Estimates, from a fitted model

# ML-estimated hardness H [gigapascals]; ML-estimated Debye temperature Θ_D [K]; ML-estimated bulk modulus [GPa]; ML-estimated atomic volume Ω [Å³]; ML-estimated formation enthalpy [eV/atom]
Ni0.97Cu0.03Sb0.57Ge1.35 = 6.1 321 113 16.69 -0.23
In0.9Ag0.1Se = 1.51 184 43.8 26.5 -0.54
Na0.96K0.04Cl = 0.185 309 24.8 22.8 -2.1
SrGdAgSn2S7 = 2.54 244 56 22.8 -1.2
BaMg4SeO4 = 5.2 458 90 14.80 -2.8
TaB4 = 28.3 697 281 8.25 -0.41
Ti2In0.71Pb0.29C = 4.62 469 141 15.07 -0.71
Tb4SiGe4 = 4.78 314 84 21.9 -0.9
Hf0.656Fe0.164Ta0.1Al1.08 = 8.8 366 139 17.14 -0.45
MgCd3O4 = 4.98 402 147 12.16 -1.8
Y4V7Ge8 = 5.7 379 112 17.26 -0.64
Rb3HgP3O10 = 2.56 262 37.4 16.29 -2.3
CeCo4Si4 = 10.7 487 158 13.74 -0.62
Na2Tl4SiSe3S2 = 0.87 138 22.0 27.3 -0.69
CrCoPt (Fm-3m) = 2.73 376 207 13.14 -0.14
CuAl0.5Ga0.5SnS4 (Imma) = 3.96 330 79 19.12 -0.72
Al0.91Mn0.09 = 3.36 494 86 16.10 -0.11
VNb2O5 = 11.4 533 173 11.40 -2.7
SAg4 = 0.55 177 80 18.04 -0.02
W2TmNi2 = 7.0 293 185 15.72 -0.18
EuMn2S5 = 3.04 286 54 19.84 -1.2
Tm0.4Ho1.6O3 = 8.3 388 151 14.65 -3.9
EuCrB4 = 19.1 668 170 10.39 -0.59
Ga3SbTe3 (I4_132) = 3.06 206 35.6 29.5 -0.44
poly(dicarbon monofluoride) = 2.29 224 8.3 12.82 -0.37
Si7Re3 = 12.4 554 218 12.87 -0.27
V4Ni3S6O25 = 6.6 466 62 11.65 -1.8
Pd0.35Pt0.65 = 0.75 257 256 14.89 -0.01
RbMg3As3 = 2.61 261 33.4 25.7 -0.72
TiCrAgP2 = 5.1 372 120 14.94 -0.64
SmCdTi = 2.07 220 65 23.6 -0.21
Al2.985Nd0.015Ga5O12 = 16.3 671 202 9.78 -2.7